# Estimates from a network trained on simulations for materials that may not exist

We ran ML-r2SCAN on Co9 Fe5 Ti1 V1 (space group P-4m2) and found that its ρ is 8.17 g/cm^3.
When Au4 Fe5 V1 (space group P4/mmm) is calculated with ML-r2SCAN, the ρ is 12.8 g/cm^3.
We ran ML-r2SCAN on Cu2 Hg1 S3 Se1 Sn1 (space group Fm-3m) and found that its ρ is 5.91 g/cm^3.
We ran ML-r2SCAN on Ni47 Pd16 V1 (space group Fmm2) and found that its ρ is 10.1 g/cm^3.